# Properties predicted by machine learning for possibly hypothetical materials (not simulated directly)

## Ba2 Ga1 Sc1 Se5 (Cmc2<sub>1</sub>), Sc<sub>Ba</sub>
ML-HSE results
remark: further charges may be stable
transition level above valence band (+1/0): 2.0 eV

## Al4Ga2Se9 (C2), Al on Se's site
ML-r2SCAN with HSE06 band edges results
remark: further charges may be stable
transition level above valence band (+1/0): 1.7 eV

## Cd1 F6 Sn1 (R-3), Te<sub>F</sub>
ML-HSE results
remark: further charges may be stable
transition level above valence band (+1/0): 3.6 eV

## BaMgCdTe3 (Cmcm), Mg vacancy
ML-DD-RSH-CAM results
remark: further charges may be stable
transition level above valence band (+1/0): 0.2 eV

## N5 V2 Zn3 (Cmc2<sub>1</sub>), S<sub>N</sub>
ML-r2SCAN with HSE06 band edges results
remark: further charges may be stable
transition level above valence band (+1/0): 1.1 eV

## As1 Ga1 Ge1 S1 (P-6m2), As<sub>i</sub>
ML-r2SCAN+rVV10 with HSE06 band edges results
remark: further charges may be stable
transition level above valence band (+1/0): 0.3 eV

## As2 Cs1 Se3 (Pnma), Br<sub>Se</sub>
ML-HSE results
remark: further charges may be stable
transition level above valence band (+1/0): 1.3 eV

## BaF<sub>2</sub> (barium fluoride) (Pnma), Dy<sub>Ba</sub>
ML-HSE results
remark: further charges may be stable; 4f levels left out
transition level above valence band (+1/0): 8.4 eV

## Sr3Nb2O8 (R-3m), N on O's site
ML-HSE results
remark: further charges may be stable
transition level above valence band (+1/0): 2.1 eV

## Pt2 S6 Si1 (C2/m), Vac<sub>Pt</sub>
ML-r2SCAN+rVV10 with HSE06 band edges results
remark: further charges may be stable
transition level above valence band (+1/0): 0.6 eV

## LiSbF<sub>6</sub> (lithium hexafluoroantimonate) (R-3), Te<sub>F</sub>
ML-r2SCAN with HSE06 band edges results
remark: further charges may be stable
transition level above valence band (+1/0): 4.1 eV

## Ag2 As1 O6 V1 (P-1), F<sub>O</sub>
ML-DD-RSH-CAM results
remark: further charges may be stable
transition level above valence band (+1/0): 1.6 eV

## Lu2 S2 Se1 (Immm), S<sub>i</sub>
ML-r2SCAN with HSE06 band edges results
remark: further charges may be stable
transition level above valence band (+1/0): 0.1 eV

## ZnGa<sub>2</sub>O<sub>4</sub> (zinc gallate) (Fd-3m), Si<sub>Ga</sub>
ML-HSE results
remark: further charges may be stable
transition level above valence band (+1/0): 4.4 eV

## Cd2 Se3 Zn1 (Imm2), Al<sub>Zn</sub>
ML-HSE results
remark: further charges may be stable
transition level above valence band (+1/0): 1.7 eV

## Li<sub>2</sub>CN<sub>2</sub> (lithium cyanamide) (I4/mmm), Ca<sub>Li</sub>
ML-HSE results
remark: further charges may be stable
transition level above valence band (+1/0): 4.1 eV